Estimated by a model fitted to DFT

Task: estimate the ML-r2SCAN+rVV10 result for the diamond-type C (110)–Li (110) interface (remark: this method failed its lab check).
Answer: interfacial cleavage energy 2.53 J m-2

Task: estimate the ML-r2SCAN+rVV10 result for tetragonal BaWO4 (001) covered by B2 PrHg (110) (remark: this method failed a lab check: work of separation).
Answer: work of separation (WoS) 0.86 J m-2

Q: What does ML-r2SCAN+rVV10 give for Pm-3n W(100) on Fd-3m Ge(111) (remark: this method failed a lab check: work of separation)?
A: The work of separation (WoS) is 3.52 J m-2.

Q: What does ML-r2SCAN+rVV10 give for the CdF2 (110)–Ni (001) interface (remark: this method failed a lab check: a work of adhesion's change between two substrates)?
A: The interfacial cleavage energy is 1.36 J m-2.

Task: estimate the ML-r2SCAN+rVV10 result for tetragonal SnO2 (110) covered by hexagonal CdSe (11-20).
Answer: work of separation (WoS) 0.59 J m-2

Task: estimate the ML-r2SCAN+rVV10 result for I4/mcm Ta5Si3(101) on P3121 GeO2(10-10) (remark: this method failed a lab check: work of separation).
Answer: work of separation (WoS) 3.78 J m-2

Q: What does ML-r2SCAN+rVV10 give for cubic VN (100) covered by cubic Ni3Ge (110)?
A: The work of separation (WoS) is 2.98 J m-2.

Task: estimate the ML-r2SCAN+rVV10 result for rhombohedral MoS2 (0001) covered by rhombohedral Sb2TeSe2 (0001).
Answer: work of separation (WoS) 0.28 J m-2

Q: What does ML-r2SCAN+rVV10 give for the V-ended VB2 (0001)–Pb (001) interface (remark: this method has passed no lab check, and failed one on pairs that react)?
A: The interfacial cleavage energy is 2.7 J m-2.

Task: estimate the ML-r2SCAN+rVV10 result for NaCl-type KI (100) covered by cubic Na2Se (110).
Answer: work of separation (WoS) 0.23 J m-2

Q: What does ML-r2SCAN+rVV10 give for cubic Ir (111) covered by hexagonal MoP (10-11)?
A: The work of separation (WoS) is 4.56 J m-2.

Q: What does ML-r2SCAN+rVV10 give for cubic BaS (100) covered by hexagonal AuSn (10-11) (remark: this method failed a lab check: work of separation)?
A: The work of separation (WoS) is 0.75 J m-2.

Q: What does ML-r2SCAN+rVV10 give for the Na2O (110)–Bi (0001) interface (remark: this method failed a lab check: a work of adhesion's change between two substrates)?
A: The interfacial cleavage energy is 0.5 J m-2.

Q: What does ML-r2SCAN+rVV10 give for C2/m In2Ge2O7(111) on P42/mnm MgF2(100)?
A: The work of separation (WoS) is 1.36 J m-2.

Task: estimate the ML-r2SCAN+rVV10 result for P42/mnm TaO2(101) on P63/mmc AuSn(0001).
Answer: work of separation (WoS) 1.74 J m-2

Task: estimate the ML-r2SCAN+rVV10 result for I4/mmm Ba2ZrO4(001) on P-6m2 InSe(0001).
Answer: work of separation (WoS) 0.31 J m-2

Task: estimate the ML-r2SCAN+rVV10 result for Fm-3m Cu(111) on Cmcm TaB(111).
Answer: work of separation (WoS) 3.73 J m-2

Task: estimate the ML-r2SCAN+rVV10 result for tetragonal Sn (100) covered by tetragonal NbPd3 (112).
Answer: work of separation (WoS) 2.62 J m-2

Task: estimate the ML-r2SCAN+rVV10 result for α-Tl (10-10) covered by face-centered cubic Pd (111).
Answer: work of separation (WoS) 2.53 J m-2

Task: estimate the ML-r2SCAN+rVV10 result for C2/m BiSe2(100) on P4/nmm AgLaOS(102).
Answer: work of separation (WoS) 0.77 J m-2

Task: estimate the ML-r2SCAN+rVV10 result for Im-3m W(110) on I4/mmm NbGa3(001).
Answer: work of separation (WoS) 5 J m-2

Task: estimate the ML-r2SCAN+rVV10 result for trigonal Nd2O2Se (0001) covered by face-centered cubic Au (100) (remark: this method failed a lab check: work of separation).
Answer: work of separation (WoS) 1 J m-2

Task: estimate the ML-r2SCAN+rVV10 result for trigonal MgAl2C2 (0001) covered by hexagonal ZnO (0001)B.
Answer: work of separation (WoS) 2.72 J m-2

Q: What does ML-r2SCAN+rVV10 give for cubic ZrRu (111) covered by tetragonal Zr2Ni (101)?
A: The work of separation (WoS) is 4.56 J m-2.